Neural-network predictions (not first-principles results):

amorphous GeSbTe (atomic ratio Ge:Sb:Te = 24:28:48) / ML-r2SCAN+D3 (remark: a learned potential made the glass) / formation energy: 0.0 eV/atom
interface of SrGeO$_3$ with LaGaO$_3$ grown on La$_{0.5}$Bi$_{0.5}$Ga$_{0.75}$In$_{0.25}$O$_3$(001) / an ML model of a dielectric-dependent hybrid + SOC (remark: this method failed a lab check) / electron barrier from the first layer into the second: 3.2 eV
orthorhombic Fe$_2$NbCo$_3$(123) surface (space group Imma, No. 74) / ML-RPBE / adsorption energy of N by RPBE: -1.1 eV
monoclinic Ce$_5$Cr$_2$S$_{12}$(100) surface (space group C2/m, No. 12) / ML-r2SCAN / surface energy: 0.6 J/m2
orthorhombic Na$_2$Sr(O$_2$)(MoO$_4$) (space group Cmc2$_1$, No. 36) / ML-r2SCAN+rVV10 / shear modulus: 19 GPa
Pb3ZrTi2O9 (space group Cm), Ti on Zr's site, in the growth that favours it most / ML-r2SCAN with HSE06 band edges (remark: further charges may be stable) / formation energy with Fermi level in mid gap: 0.0 eV
monoclinic Ca$_3$Zr$_2$Zn$_6$SiPd$_3$ (space group P2, No. 3) / ML-r2SCAN / plasma frequency: 2.8 eV
amorphous SiAsSeS (atomic ratio Si:As:Se:S = 9:7:54:30) / ML-r2SCAN+D3 (remark: a learned potential made the glass) / formation energy: -0.1 eV/atom